Estimates for ideal, clean interfaces

[ML-predicted r2SCAN+rVV10] Na (110) on In2O3 (0001) (corundum type) (remark: this method failed a lab check: a work of adhesion's change between two substrates): separation work = 1.67 J/m^2
[ML-predicted r2SCAN+rVV10] Pm-3m SrHg(111) on Fd-3m YPt2(111): ideal work of separation (W_sep) = 2.48 J/m^2
[ML-predicted r2SCAN+rVV10] Ag (111) on β-NaFeO2-structured LiGaO2 (010) (remark: this method failed a lab check: a work of adhesion's change between two substrates): separation work = 0.86 J/m^2
[ML-predicted r2SCAN+rVV10] HfGe2 (010) on a Cu2ZnGeSe4 (001) substrate (remark: this method failed a lab check: work of separation): ideal work of separation (W_sep) = 1.24 J/m^2
[ML-predicted r2SCAN+rVV10] Re (0001) on a NbSe2 (0001) substrate: ideal work of separation (W_sep) = 1.97 J/m^2
[ML-predicted r2SCAN+rVV10] Ag (100) on a KHoS2 (0001) substrate (remark: this method failed a lab check: work of separation): ideal work of separation (W_sep) = 0.29 J/m^2
[ML-predicted r2SCAN+rVV10] ε-GaSe (0001) on a CuPN2 (110) substrate: ideal work of separation (W_sep) = 0.36 J/m^2
[ML-predicted r2SCAN+rVV10] CsCuO (110) on a CaF2 (111) substrate: ideal work of separation (W_sep) = 0.2 J/m^2